Surrogate-model predictions

surrogate r²SCAN+rVV10 run on P42/mnm MoO2(100) on Fd-3m Bi2Ru2O7(111) finished: work per unit area to separate the interface into two free surfaces = 1.1 J/m2
surrogate r²SCAN+rVV10 run on I4/mcm Mo5Ge3(110) on P41212 SiO2(100) (remark: this method failed a lab check: work of separation) finished: work per unit area to separate the interface into two free surfaces = 2.6 J/m2
surrogate r²SCAN+rVV10 run on InF₃(011̄2) (R3̄c)/Zr₃GeO₈(101) (I4̄2m) stack finished: work per unit area to separate the interface into two free surfaces = 1.6 J/m2
surrogate r²SCAN+rVV10 run on HfC(100) (Fm3̄m)/HfSi(001) (Pnma) stack finished: work per unit area to separate the interface into two free surfaces = 2.4 J/m2
surrogate r²SCAN+rVV10 run on BeAl₂O₄(010) (Pnma)/B(101̄1) (R3̄m) stack finished: work per unit area to separate the interface into two free surfaces = 1.7 J/m2
surrogate r²SCAN+rVV10 run on KAuO₂(001) (Pmmm)/Sr₂NI(0001) (R3̄m) stack finished: work per unit area to separate the interface into two free surfaces = 0.2 J/m2
surrogate r²SCAN+rVV10 run on Ni₃Si(111) (Pm3̄m)/GaAsO₄(0001) (P3₁21) stack (remark: this method failed a lab check: work of separation) finished: work per unit area to separate the interface into two free surfaces = 1.7 J/m2
surrogate r²SCAN+rVV10 run on Pnma Cr3C(011) on Pnma BaBr2(001) (remark: this method failed a lab check: work of separation) finished: work per unit area to separate the interface into two free surfaces = 1.4 J/m2
surrogate r²SCAN+rVV10 run on Zr(101̄0) (P6₃/mmc)/SiSe₂(110) (Ibam) stack (remark: this method failed a lab check: work of separation) finished: work per unit area to separate the interface into two free surfaces = 2.6 J/m2
surrogate r²SCAN+rVV10 run on Li(110) (Im3̄m)/Zr₉S₂(101) (I4₁/amd) stack finished: work per unit area to separate the interface into two free surfaces = 1.7 J/m2
surrogate r²SCAN+rVV10 run on Ga₄GeO₈(201̄) (C2/m)/InSb(111)A (F4̄3m) stack finished: work per unit area to separate the interface into two free surfaces = 0.6 J/m2
surrogate r²SCAN+rVV10 run on WTe₂(001) (Pmn2₁)/Nb₂AlC(0001) (P6₃/mmc) stack finished: work per unit area to separate the interface into two free surfaces = 2 J/m2